Estimated by a model fitted to DFT

| Compound | Theory | Remark | Work of separation [J/m^2] |
|---|---|---|---|
| cubic LaPd3(111)/AlB2-type ThNi2(10-11) junction | estimated r²SCAN+rVV10 | - | 2.66 |
| Fm-3m Th(100) on P-3m1 SrMg2Bi2(0001) | estimated r²SCAN+rVV10 | this method failed a lab check: work of separation | 1.35 |
| cubic dysprosium dihydride (110)/zircon-type hafnium silicate (101) junction | estimated r²SCAN+rVV10 | this method failed a lab check: work of separation | 1.91 |
| interface between copper(001) and Sr-terminated strontium zirconate (101) | estimated r²SCAN+rVV10 | this method failed a lab check: a work of adhesion's change between two substrates | 0.98 |
| hexagonal dysprosium(0001)/hcp lutetium(10-11) junction | estimated r²SCAN+rVV10 | - | 2.36 |
| trigonal CaMg2Bi2(0001)/TiSi2-type RuAl2(001) junction | estimated r²SCAN+rVV10 | - | 1.53 |
| cubic zirconium carbide (100)/monoclinic tantalum diantimonide (001) junction | estimated r²SCAN+rVV10 | - | 2.92 |
| interface between titanium aluminide (101) and magnesium fluoride (101) | estimated r²SCAN+rVV10 | this method failed a lab check: a work of adhesion's change between two substrates | 0.64 |
| cubic V3Ge(111)/orthorhombic strontium zinc oxide (001) junction | estimated r²SCAN+rVV10 | this method failed a lab check: work of separation | 2.53 |
| interface between scandium(0001) and potassium tantalate (110) | estimated r²SCAN+rVV10 | this method failed a lab check: a work of adhesion's change between two substrates | 2.41 |
| cubic germanium(111)/orthorhombic Ba2ZnSb2(110) junction | estimated r²SCAN+rVV10 | - | 0.97 |
| cubic cobalt aluminide (110)/α-SrUO4(01-12) junction | estimated r²SCAN+rVV10 | this method failed a lab check: work of separation | 1.45 |